Neural-network predictions for real and hypothetical materials (not first-principles results).

Task: estimate the ML-r2SCAN+rVV10 with HSE06 band edges result for a film of Co(0001) [P6_3/mmc] on BaMg2P2(0001) [P-3m1] (remark: this method failed a lab check).
Answer: electron barrier height 0.18 eV

Q: What does ML-PBEsol give for RuV8 (R-3m)?
A: The incompressibility is 216 GPa.

Task: estimate the ML-HSE06 result for HfCrLiS4 (Pbcn).
Answer: predicted energy gap 2.16 eV

Task: estimate the ML-HSE06 result for amorphous Si–Y–Zn–O (16.9 at.% Si, 16.5 at.% Y, 4.1 at.% Zn and 62.5 at.% O) (remark: a learned potential made the glass).
Answer: predicted electronic band gap taking tail states into account 5.46 eV

Task: estimate the ML-HSE06 result for an In vacancy (VIn) in InNd3O6 (Cmc2_1) (remark: further charges may be stable; 4f levels left out).
Answer: (−/0) level relative to the valence band maximum 1.50 eV

Q: What does ML-r2SCAN give for the (112) surface of AgCu2GeTe4 (I-42m)?
A: The surface formation energy is 0.38 J/m².

Q: What does ML-r2SCAN give for MoMg2BaN4 (P1) (remark: without LO-TO splitting)?
A: The highest Γ-point phonon frequency is 889 cm-1.

Q: What does ML-r2SCAN give for the (012) surface of Sc3As2Pd (Immm)?
A: The surface formation energy is 1.04 J/m².

Task: estimate the ML-r2SCAN with HSE06 band edges result for the PdSi–c-BN(110) interface (remark: this method failed a lab check).
Answer: electron barrier height 2.60 eV

Task: estimate the ML-r2SCAN result for amorphous Si68Mg19Al13 oxide (remark: a learned potential made the glass).
Answer: predicted electronic band gap taking tail states into account 4.52 eV

Task: estimate the ML-r2SCAN+rVV10 result for V3H12F3P (Pnma).
Answer: hole mass 17.8 m_0

Q: What does ML-r2SCAN give for a single silicon impurity atom in bcc Nb?
A: The solution energy referenced to the solute's elemental chemical potential is -1.10 eV.